Estimated by a model fitted to DFT

## wurtzite GaN (P63mc), Cd on Ga's site next to Hf on Ga's site
ML-HSE06 results
binding energy at E_F = the valence band's top: 0.16 eV

## α-quartz SiO2, nearest-neighbor pair of substitutional Ca on the Si sublattice and C at a Si site
estimated HSE06 results
neutral complex dissociation energy: 1.72 eV